Machine-learning estimates, not calculations

Task: estimate the ML-predicted HSE06 result for nitrogen on the aluminum site next to an yttrium-on-aluminum substitution (N(Al)–Y(Al)) in wurtzite AlN (remark: shallow levels aren't counted).
Answer: E_CBM - E(0/−) 2.5 eV

Task: estimate the estimated HSE06 result for interstitial K next to interstitial N in h-BN (space group P63/mmc) (remark: shallow levels aren't counted).
Answer: E_CBM - E(0/−) 2.05 eV

Task: estimate the ML-HSE06 result for Cd on Hf's site next to F on O's site in monoclinic HfO2 (space group P21/c) (remark: shallow levels aren't counted).
Answer: E_CBM - E(0/−) 4.81 eV